Estimated by a model fitted to DFT

We ran ML-predicted HSE06 on a single Na atom replacing Hf with a single La atom replacing Hf as its nearest neighbour in polar orthorhombic HfO2 and found that its charge-conserving binding energy for La_Hf(0) + Na_Hf(+1) → La_Hf–Na_Hf(+1) is 0.77 eV.

When B(i) [+3] in GeO2 (P3121) (α-quartz) is calculated with estimated r2SCAN, the activation energy for migration is 0.85 eV.

We ran surrogate HSE06 on a Fe atom at an interstitial site beside Ti in place of one B atom in h-BN (P63/mmc) (remark: shallow levels aren't counted) and found that its transition level above valence band (0/-1) is 4.55 eV.

We ran ML-HSE06 on interstitially diffusing Ti carrying total charge +1 in SiC (F-43m) (3C) and found that its migration barrier is 2.66 eV.

We ran ML-estimated HSE06 on a Be_i interstitial beside substitutional I on the Te sublattice in zinc-blende CdTe (F-43m) and found that its binding energy (positive if they attract) (I_Te(+1) + Be_i(0) → I_Te–Be_i(+1)) is 0.27 eV.

When a complex of S in place of one O atom and S on the O site in tetragonal SrTiO3 is calculated with estimated HSE06, the binding energy (positive if they attract) (Fermi level at mid-gap) is 0.29 eV.

We ran ML-predicted HSE06 on a nearest-neighbor pair of a H_i interstitial and a chromium atom at an interstitial site in zinc-blende GaP and found that its binding energy with pair and constituents neutral is 1.84 eV.

When B on Mg's site next to C on Mg's site in rock-salt MgO is calculated with surrogate HSE06 (remark: shallow levels aren't counted), the -1/-2 level, VBM-referenced is 5.32 eV.

We ran surrogate HSE06 on a nearest-neighbor pair of substitutional lithium on the molybdenum sublattice and barium at a molybdenum site in 2H-MoS2 (P63/mmc) and found that its fixed-charge binding energy (q = 0) is 2.35 eV.

We ran ML-HSE06 on O in place of one N atom next to P in place of one N atom in wurtzite AlN (remark: shallow levels aren't counted) and found that its transition level above valence band (+2/+1) is 0.47 eV.

We ran surrogate HSE06 on As substituting for La immediately neighbouring the H_i defect in rhombohedral LaAlO3 (remark: shallow levels aren't counted) and found that its E_C − ε(-1/-3) is 1.01 eV.

When potassium substituting for silicon beside carbon substituting for oxygen in sinoite (Si2N2O) is calculated with ML-predicted HSE06, the binding energy (positive if they attract) (Fermi level at the valence band's top) is 3.49 eV.

We ran ML-HSE06 on a nearest-neighbor pair of a Be atom at an interstitial site and a Ti_Al substitution in zinc-blende AlAs (remark: shallow levels aren't counted) and found that its +1/0 level, VBM-referenced is 1.36 eV.

We ran estimated HSE06 on the Ni_i defect in the first coordination shell of C at an interstitial site in hexagonal La2O3 (remark: shallow levels aren't counted) and found that its transition level above valence band (0/-2) is 3.58 eV.

We ran ML-predicted HSE06 on the first-neighbour pair formed by substitutional Ga on the Si site and the Zn_Ge substitutional defect in zinc-blende SiGe (F-43m) (an ordered alloy) (remark: shallow levels aren't counted) and found that its energy of the -2/-3 transition above the valence band top is 0.55 eV.

We ran surrogate HSE06 on substitutional Cl on the O site paired with interstitial Zn at nearest-neighbour distance in wurtzite ZnO and found that its pair binding energy for a Fermi level at mid-gap is -1.07 eV.